# Predictions of a model fitted to DFT for materials that may not exist (not calculations)

With ML-r2SCAN meta-GGA, we obtain for TiRu/diamond(110) a specific interface energy γ<sub>i</sub> of 3.73 J/m².